Machine-learning estimates, not calculations

NiB(010) [Cmcm] covered by MnBi(10-10) [P63/mmc] | ML-predicted r2SCAN+rVV10 | ideal work of separation: 1.55 J/m²
Cs2S(100) [Pnma] covered by HfZrO4(001) [P-1] [baddeleyite (001)] | ML-predicted r2SCAN+rVV10 | ideal work of separation: 0.46 J/m²
Ru(10-10) [P63/mmc] covered by LiZn(100) [Fd-3m] | ML-predicted r2SCAN+rVV10 | ideal work of separation: 3.09 J/m²
TaN(100) [Fm-3m] covered by ZrSi(010) [Cmcm] | ML-predicted r2SCAN+rVV10 | ideal work of separation: 2.38 J/m²
ErMg(110) [Pm-3m] covered by YGe3(010) [Cmcm] | ML-predicted r2SCAN+rVV10 | ideal work of separation: 2.9 J/m²
Ru4Si3(001) [Pnma] covered by WN(10-10) [P-6m2] | ML-predicted r2SCAN+rVV10 | ideal work of separation: 1.8 J/m²
TaS2(0001) [P63/mmc] covered by VB2(10-11) [P6/mmm] | ML-predicted r2SCAN+rVV10 | ideal work of separation: 1.02 J/m²
TaNi3(010) [Pmmn] covered by Sn(110) [I41/amd] | ML-predicted r2SCAN+rVV10 | ideal work of separation: 3.57 J/m²
CsPbCl3(110) [Pm-3m] covered by MoSe2(0001) [P63/mmc] | ML-predicted r2SCAN+rVV10 | ideal work of separation: 0.22 J/m²
Cu(111)/BN(0001) (layered boron nitride structure) | ML-predicted r2SCAN+rVV10 (remark: this method failed its lab check) | ideal work of separation: 0.42 J/m²
MoS2(0001) [R3m] covered by WSe2(0001) [P63/mmc] | ML-predicted r2SCAN+rVV10 | ideal work of separation: 0.4 J/m²
BaMg2Sb2(10-11) [P-3m1] covered by Ce2N2Se(01-11) [P-3m1] | ML-predicted r2SCAN+rVV10 | ideal work of separation: 0.8 J/m²
Be(0001)/Zr-terminated SrZrO3(101) (orthorhombic perovskite type) | ML-predicted r2SCAN+rVV10 (remark: this method failed a lab check: a work of adhesion's change between two substrates) | ideal work of separation: 1.32 J/m²
Ga2Se3(010) [Cc] covered by Ti2Se(110) [Pnnm] | ML-predicted r2SCAN+rVV10 (remark: this method failed a lab check: work of separation) | ideal work of separation: 2.42 J/m²
C(111) [Fd-3m] covered by NbC(100) [Fm-3m] | ML-predicted r2SCAN+rVV10 (remark: this method failed a lab check: work of separation) | ideal work of separation: 3.85 J/m²
Sr3Ti2O7(001) [I4/mmm] covered by CoSi2(111) [Fm-3m] | ML-predicted r2SCAN+rVV10 (remark: this method failed a lab check: work of separation) | ideal work of separation: 1.08 J/m²
CaCd2Sb2(01-11) [P-3m1] covered by Re(0001) [P63/mmc] | ML-predicted r2SCAN+rVV10 (remark: this method failed a lab check: work of separation) | ideal work of separation: 1.96 J/m²
Ta2N(10-10) [P-31m] covered by Mo2C(010) [Pbcn] | ML-predicted r2SCAN+rVV10 | ideal work of separation: 6.82 J/m²
Co3O4(100) [Fd-3m] covered by Si(110) [Fd-3m] | ML-predicted r2SCAN+rVV10 | ideal work of separation: 3.43 J/m²
IrO2(110) [P42/mnm] covered by Sc2C(01-11) [P-3m1] | ML-predicted r2SCAN+rVV10 | ideal work of separation: 6.43 J/m²
ZnTe(110) [F-43m] covered by Cu2CdSnTe4(001) [I-42m] | ML-predicted r2SCAN+rVV10 | ideal work of separation: 0.27 J/m²
Cmcm V2B3(010) on Pm-3m PrB6(111) | ML-predicted r2SCAN+rVV10 | ideal work of separation: 3.19 J/m²
TaSi2(10-10) [P6422] covered by TiTe2(0001) [P-3m1] | ML-predicted r2SCAN+rVV10 | ideal work of separation: 1.31 J/m²
Si(110) [Fd-3m] covered by Pd(100) [Fm-3m] | ML-predicted r2SCAN+rVV10 (remark: this method failed a lab check: work of separation) | ideal work of separation: 4.7 J/m²